{"formula": "tetragonal AgTaF6 (001) contacted by hexagonal NbSe2 (0001)", "xc": "ML-r2SCAN+rVV10 with HSE06 band edges", "remark": "this method failed a lab check", "electron Schottky barrier [eV]": 3.43}
{"formula": "K3Os(SO2)(CN)4·H2O", "sg": "P-1", "case": "(100) surface, from the bulk band edges", "xc": "ML-HSE06", "ionisation energy [eV]": 5.58}